In<sub>2</sub>Ge<sub>2</sub>S<sub>3</sub> [I2<sub>1</sub>3] / ML-r2SCAN+rVV10 / electron effective mass: 0.4 mₑ